| Crystal | Space group | Method | D(EF) [per eV per atom] |
|---|---|---|---|
| ordered Sr3.5Ca3.5Y10 | R-3m | ML-r2SCAN meta-GGA | 0.8 |